A fitted model's guesses for known or invented materials.

RhTe contact to Si(110), with B segregated at the interface | ML-r2SCAN with HSE06 band edges (remark: this method failed a lab check) | electron Schottky barrier 0.69 eV
Na2HgSnTe4 (I-42m), (100)-oriented surface | ML-r2SCAN | surface energy σ 0.17 J/m^2